Machine-learning estimates for known or invented materials (not first-principles results)

CaLaPt2P2 [P-3m1, No. 164] was studied in ML-DFT (r2SCAN), where its width of hyperbolic range equals 0.333 eV.

Within ML-DFT (r2SCAN), CoB12S11O54 [P1] is found to have a r2SCAN gap without the coupling of 0.98 eV.